Rough figures, taken from calculations and perturbed at random

With approximate HSE06, we obtain for the F(O)–H(i) center in monoclinic HfO2 a pair binding energy (energy released on pairing) for F(O)^+ + H(i)^- → (F(O)-H(i))^0 of 0.71 eV.